- BaSb2O4 [C2/m]: ML-r2SCAN+rVV10 largest phonon band gap 33 cm-1
- SrB<sub>2</sub>HfO<sub>6</sub> [R3]: ML-r²SCAN largest phonon band gap 239 cm-1
- NiNbO<sub>3</sub> [Pnma]: ML-r²SCAN largest phonon band gap 20 cm-1
- MnSc<sub>2</sub>SO<sub>8</sub> [Cmmm]: ML-r2SCAN+U largest phonon band gap 45 cm-1
- CaSc4S7 [Pmn21]: ML-r²SCAN largest phonon band gap 0 cm-1
- Ba<sub>3</sub>RaO<sub>4</sub> [Cmmm]: ML-r²SCAN largest phonon band gap 7 cm-1
- Tl<sub>2</sub>MnGeSe<sub>4</sub> [I-42m]: ML-r2SCAN+rVV10 largest phonon band gap 41 cm-1
- MgFeGa4O8 [Cm]: ML-r2SCAN+U largest phonon band gap 5 cm-1
- BaFe3(PO4)3 [P21]: ML-r2SCAN+U largest phonon band gap 226 cm-1
- Cs<sub>2</sub>MnSnTe<sub>4</sub> [Fddd]: ML-r2SCAN+rVV10 largest phonon band gap 27 cm-1
- Rh<sub>2</sub>GaB<sub>2</sub> [I4/mmm]: ML-r²SCAN largest phonon band gap 132 cm-1
- Sr<sub>3</sub>La<sub>2</sub>Co<sub>6</sub>Ir<sub>9</sub> [Pmmm]: ML-r²SCAN largest phonon band gap 3 cm-1
- Sc<sub>10</sub>Ga<sub>6</sub>N [P-31m]: ML-r²SCAN largest phonon band gap 88 cm-1
- Ba<sub>3</sub>Zn<sub>3</sub>(TeO<sub>6</sub>)(AsO<sub>4</sub>)<sub>2</sub> [P321]: ML-r²SCAN largest phonon band gap 123 cm-1
- La<sub>2</sub>InTiS<sub>5</sub> [Cmc2<sub>1</sub>]: ML-r2SCAN+rVV10 largest phonon band gap 7 cm-1
- ZrNbIn<sub>2</sub>Cu<sub>2</sub>Se<sub>7</sub> [I-4]: ML-r2SCAN+rVV10 largest phonon band gap 40 cm-1
- AgZrSi<sub>2</sub>O<sub>7</sub> [C2]: ML-r²SCAN largest phonon band gap 133 cm-1
- Rb2Dy2Tm3Tl3O10 [R-3m]: ML-r²SCAN largest phonon band gap 23 cm-1
- BaPr2Te4 [Pnma]: ML-r2SCAN+rVV10 largest phonon band gap 3 cm-1
- Tl<sub>2</sub>MnBaTe<sub>4</sub> [I-42m]: ML-r2SCAN+rVV10 largest phonon band gap 29 cm-1
- PuTlGe<sub>2</sub>Cl<sub>9</sub> [P2<sub>1</sub>/c]: ML-r2SCAN+rVV10 largest phonon band gap 34 cm-1
- Fe<sub>4</sub>Zn<sub>23</sub> [P6<sub>3</sub>/mmc]: ML-r²SCAN largest phonon band gap 6 cm-1
- Y2Si3PbO6 [Pc]: ML-r²SCAN largest phonon band gap 75 cm-1
- CsSrIrH<sub>6</sub> [F-43m]: ML-r²SCAN largest phonon band gap 715 cm-1